Output of a DFT surrogate (not calculations):

Within ML-DFT (r2SCAN), a neutral Si vacancy in LaRu2GeSi (I4mm) (Si-rich) is found to have a defect formation energy of 4.6 eV. Within ML-r2SCAN+rVV10, a neutral missing In atom in zinc indium sulfide (Zn₅In₂S₈) (Cmc2₁) (In-rich growth conditions) is found to have a defect formation energy of 4.8 eV. A neutral missing Te atom in H₃Tm₄Te₈ (P3̄m1) (Te-rich growth conditions) was studied in ML-r2SCAN+rVV10, where its defect formation energy equals 0.3 eV. Within ML-r2SCAN+U, a neutral O vacancy in SrTi4(PO4)6 (R-3) (O-rich) is found to have a defect formation energy of 4.7 eV. Within ML-DFT (r2SCAN), a neutral missing Ta atom in hafnium tantalum germanide (Hf₂Ta₃Ge₄) (P2₁/c) (Ta-rich growth conditions) is found to have a defect formation energy of 1.4 eV. Within ML-DFT (r2SCAN), a neutral In vacancy in LiGe2In (Fm-3m) (In-rich) is found to have a defect formation energy of 0.7 eV. Within ML-DFT (r2SCAN), a neutral missing S atom in mercury gallium sulfide (HgGa₂S₂) (Pnnm) (S-rich growth conditions) is found to have a defect formation energy of 2.6 eV. A neutral Ca vacancy in Ba3CaRh2S9 (C2/c) (Ca-rich) was studied in ML-DFT (r2SCAN), where its defect formation energy equals 5.8 eV. A neutral missing Ag atom in Cs₁₂Ag₅BiCuTi₅Te₂₀S₄ (F222) (Ag-rich growth conditions) was studied in ML-r2SCAN+rVV10, where its defect formation energy equals 1.0 eV. A neutral missing Hf atom in intermetallic Hf₆AgHg (Pm3̄) (Hf-rich growth conditions) was studied in ML-r2SCAN+rVV10, where its defect formation energy equals 2.5 eV. A neutral missing Mg atom in MgCdGe₂P₄ (I4̄) (Mg-rich growth conditions) was studied in ML-DFT (r2SCAN), where its defect formation energy equals 4.1 eV. Within ML-DFT (r2SCAN), a neutral O vacancy in MgZr(BO3)2 (R-3) (O-rich) is found to have a defect formation energy of 6.9 eV. Within ML-DFT (r2SCAN), a neutral O vacancy in HfSn4O10 (P-1) (O-rich) is found to have a defect formation energy of 4.5 eV. A neutral missing O atom in BaZn₂(AsO₄)₂ (P2₁/c) (O-rich growth conditions) was studied in ML-DFT (r2SCAN), where its defect formation energy equals 2.5 eV. Within ML-DFT (r2SCAN), a neutral missing N atom in tantalum nickel nitride (Ta₃Ni₃N) (Fd3̄m) (N-rich growth conditions) is found to have a defect formation energy of 3.2 eV. A neutral missing Ga atom in intermetallic Ga₃Fe₆Ni₂Sn₉ (Cmcm) (Ga-rich growth conditions) was studied in ML-DFT (r2SCAN), where its defect formation energy equals 0.8 eV. Within ML-r2SCAN+U, a neutral S vacancy in SrV4S9 (P4/n) (S-rich) is found to have a defect formation energy of 1.7 eV. A neutral missing Mn atom in manganese iron cobalt oxide (Mn₃Fe₄Co₃O₁₅) (R3̄) (Mn-rich growth conditions) was studied in ML-DFT (r2SCAN), where its defect formation energy equals 5.8 eV. A neutral missing Ca atom in calcium gold carbide (CaAu₂C₂) (Imm2) (Ca-rich growth conditions) was studied in ML-DFT (r2SCAN), where its defect formation energy equals 3.7 eV. Within ML-DFT (r2SCAN), a neutral missing C atom in zinc carbide (Zn₂C) (Fm3̄m) (C-rich growth conditions) is found to have a defect formation energy of 0.3 eV. A neutral missing P atom in Cu₁₂P₄S₁₃ (I4̄3m) (P-rich growth conditions) was studied in ML-DFT (r2SCAN), where its defect formation energy equals 2.2 eV. A neutral missing Te atom in Hf₂TeO₆ (P2₁/c) (Te-rich growth conditions) was studied in ML-DFT (r2SCAN), where its defect formation energy equals 5.4 eV. A neutral missing O atom in Cu₂DySbO₆ (P2₁/c) (O-rich growth conditions) was studied in ML-DFT (r2SCAN), where its defect formation energy equals 3.3 eV. Within ML-r2SCAN+rVV10, a neutral missing Cu atom in francium copper sulfide (FrCuS) (Cmcm) (Cu-rich growth conditions) is found to have a defect formation energy of 0.8 eV. Within ML-DFT (r2SCAN), a neutral Ta vacancy in GdTa7O19 (P-6c2) (Ta-rich) is found to have a defect formation energy of 15.5 eV. A neutral missing Sc atom in scandium platinum germanide (Sc₂Pt₂Ge₃) (Cmcm) (Sc-rich growth conditions) was studied in ML-DFT-PBEsol, where its defect formation energy equals 2.9 eV. A neutral missing Mo atom in barium zinc molybdenum oxide (Ba₂ZnMoO₆) (R3̄m) (Mo-rich growth conditions) was studied in ML-r2SCAN+U, where its defect formation energy equals 13.3 eV. Within ML-DFT (r2SCAN), a neutral missing Cu atom in Cu₂CdGeTeO₃ (Cm) (Cu-rich growth conditions) is found to have a defect formation energy of 0.0 eV. A neutral missing O atom in Se₁₆O₃₁ (P1) (O-rich growth conditions) was studied in ML-DFT (r2SCAN), where its defect formation energy equals 1.1 eV. Within ML-r2SCAN+rVV10, a neutral missing Zn atom in Zn₂GeS₄ (I4̄) (Zn-rich growth conditions) is found to have a defect formation energy of 3.9 eV. A neutral missing O atom in La₂Si₂O₇ (C2/m) (O-rich growth conditions) was studied in ML-DFT (r2SCAN), where its defect formation energy equals 6.0 eV. Within ML-DFT (r2SCAN), a neutral missing Ru atom in magnesium ruthenium oxide (Mg₂RuO₄) (P2₁/c) (Ru-rich growth conditions) is found to have a defect formation energy of 2.8 eV.